formula & space group & method & G [GPa] \\
\hline
LaMg2ZnSi2Au14 & P4/mmm & ML-r2SCAN & 22.9 \\
Ti$_{7}$Hf$_{8}$BO$_{28}$ & P1 & ML-r2SCAN+U & 73 \\
Na$_{2}$Bi(CO$_{3}$)(PO$_{4}$) & P2$_{1}$/m & ML-r2SCAN & 22.7 \\
scandium tantalum oxide (ScTaO$_{3}$) & Fd$\bar{3}$m & ML-r2SCAN & 86 \\
Ca7Ni20H23 & Cmmm & ML-r2SCAN & 61 \\
lutetium zirconium cobalt boride (LuZrCo$_{6}$B$_{4}$) & P6/mmm & ML-r2SCAN & 155 \\
SrNdPd4In2 & P-6m2 & ML-r2SCAN & 28.0 \\
FrCuAu2S2 & C2/m & ML-r2SCAN+rVV10 & 7.5 \\